Estimated by a model fitted to DFT

o-HfO2 in Pca21, N_O-Sc_Hf pair | ML-predicted HSE06 | binding energy with pair and constituents neutral 1.43 eV
sapphire (Al2O3), Cl_i interstitial paired with an O atom at an interstitial site | ML-predicted HSE06 | binding energy of the pair in charge state +1 0.74 eV
4H-SiC, Au_C-Ga_Si complex | ML-estimated HSE06 | defect-pair binding energy for Au_C(+2) + Ga_Si(0) → Au_C–Ga_Si(+2) 1.46 eV
β-Ga2O3 in C2/m, B on Ga's site next to Fe on Ga's site | ML-HSE06 | reaction energy gain for B_Ga(0) + Fe_Ga(0) → B_Ga–Fe_Ga(0) 0.08 eV